Crystal, Symmetry, Method, Magnetization [T]
CuCrZrS4, "Imma, No. 74", ML-DFT (r2SCAN), 0.003